Within ML-r²SCAN, the calcium palladium platinum arsenide Ca2Pd2Pt2As3 [I-4m2, no. 119] is found to have a resistivity–mean free path product along the best axis of 17.9 ×10⁻¹⁶ Ω m².

Within ML-r²SCAN, the La-Hf-Zn-In compound LaHfZnIn [Pmmm, no. 47] is found to have a resistivity–mean free path product along the best axis of 16.7 ×10⁻¹⁶ Ω m².

Within ML-r²SCAN, the Mg-Au-Al compound MgAu8Al2 [P-1, no. 2] is found to have a resistivity–mean free path product along the best axis of 13.8 ×10⁻¹⁶ Ω m².

Within ML-r²SCAN, the Y-Au-Ga compound YAuGa4 [P21/m, no. 11] is found to have a resistivity–mean free path product along the best axis of 14.8 ×10⁻¹⁶ Ω m².

Sc6Zn5Ir [Cmmm] was studied in ML-r²SCAN, where its resistivity–mean free path product along the best axis equals 14.3 ×10⁻¹⁶ Ω m².

the plutonium uranium silver sulfide PuUAgS4 [I4/mcm, no. 140] was studied in ML-r²SCAN, where its resistivity–mean free path product along the best axis equals 152 ×10⁻¹⁶ Ω m².

Within ML-r²SCAN, the vanadium iron phosphide VFeP4 [Cm, no. 8] is found to have a resistivity–mean free path product along the best axis of 34.1 ×10⁻¹⁶ Ω m².

Within ML-r²SCAN, Cs2Mn3FeP8Ir9 [P-3m1, no. 164] is found to have a resistivity–mean free path product along the best axis of 25.2 ×10⁻¹⁶ Ω m².

Within ML-r²SCAN, the cerium manganese copper phosphide Ce2Mn3Cu9P7 [P-6, no. 174] is found to have a resistivity–mean free path product along the best axis of 88 ×10⁻¹⁶ Ω m².

the Y-Co-Cu compound Y4CoCu2 [Cmmm, no. 65] was studied in ML-r²SCAN, where its resistivity–mean free path product along the best axis equals 17.3 ×10⁻¹⁶ Ω m².

CaRu4Ge6 [I-42m] was studied in ML-r²SCAN, where its resistivity–mean free path product along the best axis equals 61.5 ×10⁻¹⁶ Ω m².

the Ca-La-Pd compound CaLa5Pd4 [C2/m, no. 12] was studied in ML-r²SCAN, where its resistivity–mean free path product along the best axis equals 20.5 ×10⁻¹⁶ Ω m².

Pt2Cu3 [P63/mmc] was studied in ML-r²SCAN, where its resistivity–mean free path product along the best axis equals 8.8 ×10⁻¹⁶ Ω m².

the zirconium titanium nitride Zr5Ti3N [P63/mcm, no. 193] was studied in ML-r²SCAN, where its resistivity–mean free path product along the best axis equals 18.1 ×10⁻¹⁶ Ω m².

the Hf-Mn-Rh compound Hf3Mn2Rh [P4/mmm, no. 123] was studied in ML-r²SCAN, where its resistivity–mean free path product along the best axis equals 13.3 ×10⁻¹⁶ Ω m².

the Mg-Zr-Ag-Pt compound MgZrAgPt [Pmmm, no. 47] was studied in ML-r²SCAN, where its resistivity–mean free path product along the best axis equals 9.7 ×10⁻¹⁶ Ω m².

Within ML-r²SCAN, Nb6InBi [Amm2] is found to have a resistivity–mean free path product along the best axis of 18.0 ×10⁻¹⁶ Ω m².

the Sc-Nb-Ga-Ru compound Sc6Nb3Ga2Ru [P-3m1, no. 164] was studied in ML-r²SCAN, where its resistivity–mean free path product along the best axis equals 17.4 ×10⁻¹⁶ Ω m².

Within ML-r²SCAN, La4As2Al5 [P2/m, no. 10] is found to have a resistivity–mean free path product along the best axis of 20.2 ×10⁻¹⁶ Ω m².

Within ML-r²SCAN, the Y-Ni-Co-Al compound Y2NiCoAl [Imm2, no. 44] is found to have a resistivity–mean free path product along the best axis of 10.2 ×10⁻¹⁶ Ω m².

Within ML-r²SCAN, the Mg-Fe-Ti compound MgFeTi4 [P4/mmm, no. 123] is found to have a resistivity–mean free path product along the best axis of 13.3 ×10⁻¹⁶ Ω m².

Within ML-r²SCAN, the zirconium copper aluminum carbide Zr4CuAlC2 [P-6m2, no. 187] is found to have a resistivity–mean free path product along the best axis of 13.6 ×10⁻¹⁶ Ω m².

Within ML-r²SCAN, AlPd2Ge [Pnma] is found to have a resistivity–mean free path product along the best axis of 14.0 ×10⁻¹⁶ Ω m².

Within ML-r2SCAN+rVV10, the niobium palladium sulfide Nb2PdS6 [C2/m, no. 12] is found to have a resistivity–mean free path product along the best axis of 35.4 ×10⁻¹⁶ Ω m².